# Learned estimates of DFT results for possibly hypothetical materials (not first-principles results)

ML-r2SCAN gives melt-quenched amorphous B23.2Al16.8O60 (remark: a learned potential made the glass) a static dielectric constant of 5.32.
ML-r2SCAN gives Pt8Mg3Ca (space group P-6) a formation energy from the elements of -0.74 eV/atom.
ML-r²SCAN+rVV10 with HSE06 band edges gives Sb_S in Sc3Li2NaS6 (space group C2/m) (in the growth that favours it most) (remark: further charges may be stable) a formation energy with the Fermi level at midgap of 1.76 eV.
ML-r²SCAN with HSE06's shift gives melt-quenched amorphous Ca26.8B18.6O54.6 (remark: a learned potential made the glass; this method failed a lab check) an estimated Tauc band gap of 6.00 eV.